Surrogate-model predictions

Formula  System  Method  Remark  (−1/−2) charge transition level below the CBM [eV]
α-Al₂O₃  complex formed by a substitutional Sr impurity at the Al site and a substitutional Mg impurity at the Al site (Sr_Al–Mg_Al)  ML-estimated HSE06  shallow levels aren't counted  6.18